Estimates from a network trained on simulations for materials that may not exist (not simulated directly)

ML-HSE06 + spin-orbit coupling run on InₓGa₁₋ₓAs (x = 0.4375)/In₀.₈₇₅Al₀.₁₂₅As₀.₈₁₂₅P₀.₁₈₇₅ interface grown on InAs(110) (remark: this method failed a lab check) finished: CBM of In₀.₈₇₅Al₀.₁₂₅As₀.₈₁₂₅P₀.₁₈₇₅ relative to In₀.₄₃₇₅Ga₀.₅₆₂₅As = 0.27 eV
ML-HSE06 + spin-orbit coupling run on In₀.₃₁₂₅Al₀.₆₈₇₅As₀.₉₃₇₅Sb₀.₀₆₂₅/AlₓGa₁₋ₓAs (x = 0.625) interface grown on InP(110) (remark: this method failed a lab check) finished: CBM of Al₀.₆₂₅Ga₀.₃₇₅As relative to In₀.₃₁₂₅Al₀.₆₈₇₅As₀.₉₃₇₅Sb₀.₀₆₂₅ = -0.04 eV
ML-HSE06 + spin-orbit coupling run on In0.1875Ga0.8125As0.5P0.5/GaAs0.1875P0.8125 on GaSb(001) (remark: this method failed a lab check) finished: CBM of GaAs₀.₁₈₇₅P₀.₈₁₂₅ relative to In₀.₁₈₇₅Ga₀.₈₁₂₅As₀.₅P₀.₅ = 0.03 eV
ML-HSE06 + spin-orbit coupling run on In₀.₆₂₅Al₀.₃₇₅As₀.₅Sb₀.₅/InAs interface grown on GaSb(001) (remark: this method failed a lab check) finished: CBM of InAs relative to In₀.₆₂₅Al₀.₃₇₅As₀.₅Sb₀.₅ = -0.74 eV
ML-HSE06 + spin-orbit coupling run on Al₀.₆₂₅Ga₀.₃₇₅As₀.₈₇₅P₀.₁₂₅/InₓAl₁₋ₓAs (x = 0.0625) interface grown on Ge(110) (remark: this method failed a lab check) finished: CBM of In₀.₀₆₂₅Al₀.₉₃₇₅As relative to Al₀.₆₂₅Ga₀.₃₇₅As₀.₈₇₅P₀.₁₂₅ = -0.16 eV
ML-HSE06 + spin-orbit coupling run on InₓGa₁₋ₓAs (x = 0.5)/In₀.₁₈₇₅Ga₀.₈₁₂₅As₀.₇₅Sb₀.₂₅ interface grown on In₀.₂₅Al₀.₇₅As(001) (remark: this method failed a lab check) finished: CBM of In₀.₁₈₇₅Ga₀.₈₁₂₅As₀.₇₅Sb₀.₂₅ relative to In₀.₅Ga₀.₅As = 0.20 eV
ML-HSE06 + spin-orbit coupling run on Zn0.8125Mg0.1875Se/GaAs0.5625Sb0.4375 on GaP(001) (remark: this method failed a lab check) finished: CBM of GaAs₀.₅₆₂₅Sb₀.₄₃₇₅ relative to Zn₀.₈₁₂₅Mg₀.₁₈₇₅Se = -0.09 eV
ML-HSE06 + spin-orbit coupling run on In₀.₅Ga₀.₅As₀.₉₃₇₅Sb₀.₀₆₂₅/AlₓGa₁₋ₓAs (x = 0.25) interface grown on InP(001) (remark: this method failed a lab check) finished: CBM of Al₀.₂₅Ga₀.₇₅As relative to In₀.₅Ga₀.₅As₀.₉₃₇₅Sb₀.₀₆₂₅ = 0.43 eV
ML-HSE06 + spin-orbit coupling run on InₓGa₁₋ₓP (x = 0.6875)/GaAs₁₋ₓSbₓ (x = 0.3125) interface grown on InP(001) (remark: this method failed a lab check) finished: CBM of GaAs₀.₆₈₇₅Sb₀.₃₁₂₅ relative to In₀.₆₈₇₅Ga₀.₃₁₂₅P = -0.07 eV
ML-HSE06 + spin-orbit coupling run on In₀.₃₇₅Ga₀.₆₂₅As₀.₀₆₂₅Sb₀.₉₃₇₅/InₓAl₁₋ₓAs (x = 0.625) interface grown on InAs(001) (remark: this method failed a lab check) finished: CBM of In₀.₆₂₅Al₀.₃₇₅As relative to In₀.₃₇₅Ga₀.₆₂₅As₀.₀₆₂₅Sb₀.₉₃₇₅ = -0.27 eV
ML-HSE06 + spin-orbit coupling run on GaAs₁₋ₓSbₓ (x = 0.875)/AlSb interface grown on GaSb(001) (remark: this method failed a lab check) finished: CBM of AlSb relative to GaAs₀.₁₂₅Sb₀.₈₇₅ = 0.60 eV
ML-HSE06 + spin-orbit coupling run on InₓGa₁₋ₓAs (x = 0.8125)/AlAs₁₋ₓSbₓ (x = 0.3125) interface grown on InP(001) (remark: this method failed a lab check) finished: CBM of AlAs₀.₆₈₇₅Sb₀.₃₁₂₅ relative to In₀.₈₁₂₅Ga₀.₁₈₇₅As = 0.91 eV
ML-HSE06 + spin-orbit coupling run on InAs₁₋ₓPₓ (x = 0.875)/CdₓMg₁₋ₓSe (x = 0.0625) interface grown on GaAs₀.₅Sb₀.₅(001) (remark: this method failed a lab check) finished: CBM of Cd₀.₀₆₂₅Mg₀.₉₃₇₅Se relative to InAs₀.₁₂₅P₀.₈₇₅ = 0.74 eV
ML-HSE06 + spin-orbit coupling run on In₀.₆₂₅Al₀.₀₆₂₅Ga₀.₃₁₂₅P/In₀.₂₅Al₀.₇₅As₀.₃₇₅P₀.₆₂₅ interface grown on Ge(110) (remark: this method failed a lab check) finished: CBM of In₀.₂₅Al₀.₇₅As₀.₃₇₅P₀.₆₂₅ relative to In₀.₆₂₅Al₀.₀₆₂₅Ga₀.₃₁₂₅P = -0.03 eV
ML-HSE06 + spin-orbit coupling run on In0.4375Ga0.5625As/GaAs0.25Sb0.75 on InP(001) (remark: this method failed a lab check) finished: CBM of GaAs₀.₂₅Sb₀.₇₅ relative to In₀.₄₃₇₅Ga₀.₅₆₂₅As = 0.61 eV
ML-HSE06 + spin-orbit coupling run on MgS₁₋ₓSeₓ (x = 0.0625)/AlₓGa₁₋ₓAs (x = 0.75) interface grown on Ge(110) (remark: this method failed a lab check) finished: CBM of Al₀.₇₅Ga₀.₂₅As relative to MgS₀.₉₃₇₅Se₀.₀₆₂₅ = -0.10 eV
ML-HSE06 + spin-orbit coupling run on Al₀.₇₅Ga₀.₂₅As₀.₈₁₂₅Sb₀.₁₈₇₅/GaAs₁₋ₓSbₓ (x = 0.6875) interface grown on GaAs₀.₃₁₂₅Sb₀.₆₈₇₅(110) (remark: this method failed a lab check) finished: CBM of GaAs₀.₃₁₂₅Sb₀.₆₈₇₅ relative to Al₀.₇₅Ga₀.₂₅As₀.₈₁₂₅Sb₀.₁₈₇₅ = -0.18 eV
ML-HSE06 + spin-orbit coupling run on In₀.₃₇₅Al₀.₁₈₇₅Ga₀.₄₃₇₅As₀.₅₆₂₅Sb₀.₄₃₇₅/InP interface grown on AlAs(001) (remark: this method failed a lab check) finished: CBM of InP relative to In₀.₃₇₅Al₀.₁₈₇₅Ga₀.₄₃₇₅As₀.₅₆₂₅Sb₀.₄₃₇₅ = -0.21 eV
ML-HSE06 + spin-orbit coupling run on AlAs/ZnS0.4375Te0.5625 on GaAs(001) (remark: this method failed a lab check) finished: CBM of ZnS₀.₄₃₇₅Te₀.₅₆₂₅ relative to AlAs = 0.22 eV
ML-HSE06 + spin-orbit coupling run on InAs0.9375Sb0.0625/In0.375Al0.625Sb on GaSb(001) (remark: this method failed a lab check) finished: CBM of In₀.₃₇₅Al₀.₆₂₅Sb relative to InAs₀.₉₃₇₅Sb₀.₀₆₂₅ = 1.40 eV
ML-HSE06 + spin-orbit coupling run on GaAs₁₋ₓSbₓ (x = 0.75)/InₓAl₁₋ₓSb (x = 0.125) interface grown on GaP₀.₅Sb₀.₅(001) (remark: this method failed a lab check) finished: CBM of In₀.₁₂₅Al₀.₈₇₅Sb relative to GaAs₀.₂₅Sb₀.₇₅ = -0.10 eV
ML-HSE06 + spin-orbit coupling run on InAs₁₋ₓPₓ (x = 0.625)/GaAs₁₋ₓSbₓ (x = 0.5625) interface grown on CdS₀.₁₂₅Se₀.₈₇₅(001) (remark: this method failed a lab check) finished: CBM of GaAs₀.₄₃₇₅Sb₀.₅₆₂₅ relative to InAs₀.₃₇₅P₀.₆₂₅ = 0.24 eV
ML-HSE06 + spin-orbit coupling run on InₓGa₁₋ₓAs (x = 0.5625)/Al₀.₆₂₅Ga₀.₃₇₅As₀.₃₇₅Sb₀.₆₂₅ interface grown on InP(001) (remark: this method failed a lab check) finished: CBM of Al₀.₆₂₅Ga₀.₃₇₅As₀.₃₇₅Sb₀.₆₂₅ relative to In₀.₅₆₂₅Ga₀.₄₃₇₅As = 1.05 eV
ML-HSE06 + spin-orbit coupling run on In0.9375Al0.0625As0.625P0.375/In0.375Al0.625As0.125P0.875 on InP(110) (remark: this method failed a lab check) finished: CBM of In₀.₃₇₅Al₀.₆₂₅As₀.₁₂₅P₀.₈₇₅ relative to In₀.₉₃₇₅Al₀.₀₆₂₅As₀.₆₂₅P₀.₃₇₅ = 0.47 eV